Machine-learning estimates, not calculations

formula; method; remark; work of separation per unit area [J/m²]
CoAsS (010)/monoclinic Al2O3 (100) junction; surrogate r2SCAN+rVV10; -; 0.4
ScPdSb (110)/GeF2 (011) junction; surrogate r2SCAN+rVV10; -; 1.1
Cs2O (0001)/GaSb (110) junction; surrogate r2SCAN+rVV10; -; 0.3
Pm-3m KTaO3(110) on I-42d CuAlSe2(110); surrogate r2SCAN+rVV10; -; 1.3
ScSe (100)/NaNO3 (11-20) junction; surrogate r2SCAN+rVV10; this method failed a lab check: work of separation; 1
cubic GaN (111)B/SrMg2N2 (0001) junction; surrogate r2SCAN+rVV10; -; 2.8
Ge (100)/SiC2N4 (100) junction; surrogate r2SCAN+rVV10; -; 1.6
Pt2Si (112)/Co2AlSi2 (0001) junction; surrogate r2SCAN+rVV10; -; 2.8
I4/mmm TiGa3(101) on Pca21 HfO2(110); surrogate r2SCAN+rVV10; this method failed a lab check: work of separation; 1.5
YGe3 (010)/Nb2C (100) junction; surrogate r2SCAN+rVV10; -; 3.3
ScSb (100)/BiOF (001) junction; surrogate r2SCAN+rVV10; this method failed a lab check: work of separation; 0.7
Cs2P3 (111)/ScPtSb (110) junction; surrogate r2SCAN+rVV10; -; 0.8
TiW (100) [bcc (100)]/CaSO4 (010) junction; surrogate r2SCAN+rVV10; this method failed a lab check: work of separation; 0.8
WSi2 (101)/TlBiS2 (10-11) junction; surrogate r2SCAN+rVV10; this method failed a lab check: work of separation; 1.3
Im-3m Fe(111) on Fd-3m LaRh2(111); surrogate r2SCAN+rVV10; -; 2.8
Bi4Se3 (0001)/Ir3Si (001) junction; surrogate r2SCAN+rVV10; -; 2.2
LaH2 (111)/Ti2AlN (0001) junction; surrogate r2SCAN+rVV10; -; 2.2
Ca3SiO (001)/CuGaS2 (110) junction; surrogate r2SCAN+rVV10; -; 1.3
TiRe (110)/CuAl2 (211) junction; surrogate r2SCAN+rVV10; -; 4.1
TmAu (110)/LaCuOSe (100) junction; surrogate r2SCAN+rVV10; this method failed a lab check: work of separation; 1.7
Ti2InN (0001)/rhombohedral MoS2 (0001) junction; surrogate r2SCAN+rVV10; this method failed a lab check: work of separation; 2.9
Rb3AuO (110)/Bi2Al4O9 (010) junction; surrogate r2SCAN+rVV10; -; 1.2
Ag2GeS3 (100)/BaGeF6 (11-20) junction; surrogate r2SCAN+rVV10; -; 0.2
Pm-3m ScPt3(110) on R-3m SrCN2(11-20); surrogate r2SCAN+rVV10; this method failed a lab check: work of separation; 1.2
Ba2Nb5O9 (001)/Y2C3 (100) junction; surrogate r2SCAN+rVV10; -; 1.9
Fm-3m LaTe(100) on P4/nmm Bi2OS2(001); surrogate r2SCAN+rVV10; this method failed a lab check: work of separation; 1.3
TiSi2 (010) (Cmcm)/TaSb2 (20-1) junction; surrogate r2SCAN+rVV10; -; 2.1
TaB2 (10-12)/HfSiO4 (100) junction; surrogate r2SCAN+rVV10; this method failed a lab check: work of separation; 1.2
BaNiO3 (10-10)/SnNb2O6 (100) junction; surrogate r2SCAN+rVV10; -; 1.4
NbPd3 (101)/Li2S (110) junction; surrogate r2SCAN+rVV10; this method failed a lab check: work of separation; 1.4
B (01-12)/MgWO4 (010) junction; surrogate r2SCAN+rVV10; -; 2.4
V3Sb (100)/CoSn (20-21) junction; surrogate r2SCAN+rVV10; -; 3.1